Surrogate-model predictions

Crystal, Functional, Remark, Work of separation W_sep [J m⁻²]
NiAs-type RhTe(10-10) grown on orthorhombic Fe3Al2Si4(010), ML-estimated r2SCAN+rVV10, -, 2.51
C15 ScNi2(100) grown on cubic PbTe(100), ML-estimated r2SCAN+rVV10, this method failed a lab check: work of separation, 1.97
Pnma PdGe(111) on Pm-3m CoGa(111), ML-estimated r2SCAN+rVV10, -, 3.48
Pm-3m NdB6(111) on Ibam SiSe2(100), ML-estimated r2SCAN+rVV10, this method failed a lab check: work of separation, 0.31